Surrogate-model predictions

{"compound": "zinc-blende boron nitride", "system": "Ti–Y defect pair (Ti_B–Y_B)", "method": "ML-estimated HSE06", "binding energy (positive if they attract) (Fermi level at mid-gap) [eV]": 0.42}
{"compound": "4H-silicon carbide", "space_group": "P6₃mc", "system": "V_Si-mediated Re_Si diffusion, q=+2", "method": "estimated r2SCAN", "migration barrier [eV]": 4.82}
{"compound": "c-silicon", "system": "substitutional Bi paired with interstitial vanadium", "method": "surrogate HSE06", "binding energy (positive if they attract) (between neutral defects) [eV]": 0.55}
{"compound": "HfO2", "space_group": "Pca21", "system": "Te on O's site next to interstitial F", "method": "estimated HSE06", "remark": "shallow levels aren't counted", "transition level below conduction band (+1/-1) [eV]": 3.72}